compound	functional	remark	interface separation energy [J/m2]
InGaO3(10-12) with a TaAs2(10-1) overlayer	ML-r2SCAN+rVV10	this method failed a lab check	1.2
AgScO2(01-12) with a TaVO5(101) overlayer	ML-r2SCAN+rVV10	this method failed a lab check	0.8